| Formula | Theory | Remark | Result |
|---|---|---|---|
| GaSb0.5As0.5/In0.5Al0.5As0.875Sb0.125 interface on a (001) In0.6875Al0.3125As substrate | ML-HSE06 + SOC | this method failed a lab check | band offset VBM(GaAs0.5Sb0.5) − VBM(In0.5Al0.5As0.875Sb0.125) 0.5 eV |
| Al0.875Ga0.125As/In0.4375Al0.1875Ga0.375P on In0.875Al0.125As(001) | ML-HSE06 + SOC | this method failed a lab check | band offset VBM(Al0.875Ga0.125As) − VBM(In0.4375Al0.1875Ga0.375P) 0.0 eV |
| Ga0.5Al0.5As/InP interface on a (001) GaAs substrate | ML-HSE06 + SOC | this method failed a lab check | band offset VBM(Al0.5Ga0.5As) − VBM(InP) 0.0 eV |
| InSb/Al0.375Ga0.625N on ZnO(0001) | ML-HSE06 + SOC | this method failed a lab check | band offset VBM(InSb) − VBM(Al0.375Ga0.625N) 2.3 eV |